Machine-learning estimates, not calculations

- diamond (C), nearest-neighbor pair of a P_C substitution and bromine at a carbon site: ML-predicted HSE06 (remark: shallow levels aren't counted) -1/-2 ionization level above the VBM 5.09 eV
- ferroelectric orthorhombic HfO2, nearest-neighbour configuration of Ta occupying one Hf site and the C_i defect: ML-HSE06 (remark: shallow levels aren't counted) E(-1/-2) − E_VBM 5 eV
- bulk hexagonal BN, Mn_i defect as a nearest neighbour of one O atom in place of a host N atom: surrogate HSE06 (remark: shallow levels aren't counted) thermodynamic charge transition level (+3/+2) from the valence band 0.69 eV
- β-Ga2O3, Hf_Ga-La_Ga pair: ML-predicted HSE06 (remark: shallow levels aren't counted) transition level above valence band (+2/+1) 0.32 eV
- α-quartz SiO2 in P3221, C on the O sublattice immediately neighbouring the C_i defect: surrogate HSE06 (remark: shallow levels aren't counted) ε(+1/0) above the valence band maximum 3.74 eV
- 2H-AlN, nearest-neighbor pair of Ga on the Al site and Fe substituting for Al: ML-predicted HSE06 (remark: shallow levels aren't counted) energy of the 0/-1 transition above the valence band top 3.39 eV